Surrogate-model predictions

[estimated HSE06 hybrid DFT] HfO2 [Pca21, #29], In-Nb pair (In_Hf–Nb_Hf): pairing energy (In_Hf⁰ + Nb_Hf⁺ ⇌ (In_Hf-Nb_Hf)⁺, positive = bound) = 0.14 eV